Every entry in this file is a machine-learned estimate of what the listed functional would return, not a calculated or measured result. Some random noise has been added.

Turning to an interface holding S at 2.3 atoms per nm² between Nb(110) and TiAl-ended Ti3AlN(111) (antiperovskite type) (remark: not checked against measurements), the surrogate r2SCAN film-substrate work of separation (including relaxation, with the impurity remaining on the surface where it is more stable) amounts to 3.14 J/m2.
Using surrogate HSE06, we find that the binding energy (positive if they attract) (between neutral defects) for Hf on Ge's site next to interstitial F in diamond-cubic Ge (Fd-3m) is 1.9 eV.
Next is a complex of a Hf dopant on a Be site and a Sb dopant on an O site (HfBe–SbO) in wurtzite beryllium oxide, where surrogate HSE06 puts the binding energy (positive if they attract) (between neutral defects) at about 3.0 eV.
Checked the surrogate r2SCAN minimum segregation energy (interface minus semiconductor interior, at the most favourable site) for one Se atom in place of a host Si atom at the interface that Si(111) forms with RhGa (remark: an idealized interface) and got -1.4 eV.
Applied to one Ag atom in an interstitial position at the junction of PtIn2 (relaxed from COD 9009697) and Ge(100) (remark: an idealized interface), surrogate r2SCAN gives the segregation energy per dopant atom as -1.93 eV.
Evaluating the bulk-to-interface transfer energy (dopant energy at the best interface site minus that in the semiconductor) for the Zr2Cu/Si(111) heterointerface hosting Te occupying one Si site (remark: an idealized interface) with surrogate r2SCAN gives -2.0 eV.
According to surrogate r²SCAN+rVV10, the work of adhesion (energy per area to part the interface into relaxed surfaces, leaving the impurity where the energy is lower) for the Pt(111)/WO3(010) (monoclinic tungsten trioxide type) interface after the addition of a sheet density of 1.3e15 B atoms per cm² (remark: this method failed a lab check: a work of adhesion's change between two substrates) equals about 1.33 J/m2.
Next is Ge at a site normally held by Te and Sb on the Te sublattice side by side in ML MoTe2 (remark: all defects neutral), where surrogate HSE06 puts the defect-defect binding energy at 1.23 eV.
In this work, the relaxed film-substrate work of separation for YF3(010) (β-YF3 type) covered first with 12.7 atoms/nm² of H and then with TiAl(101) (remark: not checked against measurements) at the surrogate r2SCAN level is about 0.0 J/m2.
Going by surrogate r2SCAN, the solute segregation energy (energy with the dopant at its preferred interface site less that with it in the semiconductor) for the NiAs2/Ge(100) interface with the W_i defect (remark: an idealized interface) should be -3.0 eV.
Evaluating the relaxed work of separation for the interface between CuPd(110) and WO2(100) (tugarinovite type) containing an amount of C equivalent to 1/4 ML (remark: this method has passed no lab check, and failed one on pairs that react) with surrogate r²SCAN+rVV10 gives 1.56 J/m2.
When the Ag(111)/YF3(001) (β-YF3 type) junction incorporating an amount of B equivalent to 0.83 ML (remark: this method failed a lab check: a work of adhesion's change between two substrates) is treated with surrogate r²SCAN+rVV10, the relaxed work of separation (impurity left on the energetically preferred surface) is about 0.57 J/m2.
System: ZnGa2O4(001) (spinel type) coated with CuPd(110), with O at a coverage of 1/4 ML at the boundary (remark: this method failed a lab check: a work of adhesion's change between two substrates); functional: surrogate r²SCAN+rVV10; relaxed separation work: 0.97 J/m2.
For the complex binding energy (neutral pair from neutral constituents, positive means attraction) of the Mn(Ge)–Hᵢ complex in zincblende Si₀.₅Ge₀.₅ (atomically ordered alloy), surrogate HSE06 yields about 2.2 eV.
[surrogate HSE06] The pair binding energy for neutral pair from neutral constituents (positive if bound) for a vacancy of O next to W on Zr's site in ZrSiO4 (I41/amd) is 2.8 eV.
Density functional theory with surrogate HSE06 puts the binding energy E_b for neutral pair from neutral constituents (positive if bound) for a Co interstitial next to a P substitutional on Si (Co_i–P_Si) in zinc-blende SiGe (atomically ordered alloy) at 0.73 eV.
For a lithium dopant on an aluminum site paired with an interstitial chlorine atom (Li_{Al}–Cl_{i}) in theta-Al2O3, the binding energy for neutral pair from neutral constituents (energy released on pairing) expected from surrogate HSE06 is 3.7 eV.
